## orthorhombic BaS5SrY2 (Cmcm)
ML-r2SCAN shifted to the HSE06 gap results
birefringence at 589 nm: 0.04

## orthorhombic CaMgO2 (Pna2_1)
an ML model of an independent-particle absorption spectrum (r2SCAN, shifted to HSE06's gap) results
birefringence at 589 nm: 0.016

## triclinic FeO9P3Rb (P1)
ML-r2SCAN+U shifted to the HSE06 gap results
birefringence at 589 nm: 0.018

## tetragonal Na2ZrF6 (sodium hexafluorozirconate) (P4_2/mnm)
ML-r2SCAN shifted to the HSE06 gap results
birefringence at 589 nm: 0.020

## tetragonal Bi2Cu2O4Se2Ti (I4/mmm)
ML-r2SCAN shifted to the HSE06 gap + SOC results
birefringence at 589 nm: 0.20

## monoclinic CH8RuN (C2/c)
ML-r2SCAN+rVV10 shifted to the HSE06 gap results
birefringence at 589 nm: 0.4

## monoclinic Ag5Cl8In (C2/m)
ML-r2SCAN shifted to the HSE06 gap results
birefringence at 589 nm: 0.03

## Ca3Rh2(PdO3)6 (R-3c)
ML-r2SCAN shifted to the HSE06 gap results
birefringence at 589 nm: 0.5

## orthorhombic Cs2MnO4 (cesium manganate) (Pnma)
ML-r2SCAN shifted to the HSE06 gap results
birefringence at 589 nm: 0.07

## monoclinic LuO6Sr2V (P2_1/c)
ML-r2SCAN shifted to the HSE06 gap results
birefringence at 589 nm: 0.015

## monoclinic Cl6Cs2LiRb3 (C2/m)
ML-r2SCAN+rVV10 shifted to the HSE06 gap results
birefringence at 589 nm: 0.004

## monoclinic Al2B2FrH16Y (Cm)
ML-r2SCAN+rVV10 shifted to the HSE06 gap results
birefringence at 589 nm: 0.019

## SrSmZrCuO5 (P-1)
ML-r2SCAN shifted to the HSE06 gap results
birefringence at 589 nm: 0.10

## orthorhombic S2Se2Tl3V (Fmm2)
ML-r2SCAN+rVV10 shifted to the HSE06 gap results
birefringence at 589 nm: 0.10

## KAcNiO3 (C2/m)
ML-r2SCAN shifted to the HSE06 gap results
birefringence at 589 nm: 0.18

## Se2Si3 (Imm2)
ML-r2SCAN shifted to the HSE06 gap results
birefringence at 589 nm: 0.4

## monoclinic Cl6Cs3K2Li (C2/m)
ML-r2SCAN+rVV10 shifted to the HSE06 gap results
birefringence at 589 nm: 0.004

## triclinic C4H10Br4Na2O7 (P-1)
ML-r2SCAN+rVV10 shifted to the HSE06 gap results
birefringence at 589 nm: 0.19

## monoclinic BaNaO3Sb (P2_1/c)
ML-r2SCAN+rVV10 shifted to the HSE06 gap results
birefringence at 589 nm: 0.09

## monoclinic BrCsF2Ge (P2_1/m)
ML-r2SCAN+rVV10 shifted to the HSE06 gap results
birefringence at 589 nm: 0.3

## orthorhombic perovskite sodium uranate(V)
ML-r2SCAN+U shifted to the HSE06 gap results
birefringence at 589 nm: 0.009

## monoclinic BaIr2S8U (P2_1/c)
ML-r2SCAN shifted to the HSE06 gap results
birefringence at 589 nm: 0.4

## monoclinic HgSe3Zn2 (Cc)
ML-r2SCAN shifted to the HSE06 gap results
birefringence at 589 nm: 0.06

## monoclinic FeLiNpO5 (C2/c)
ML-r2SCAN shifted to the HSE06 gap + SOC results
birefringence at 589 nm: 0.24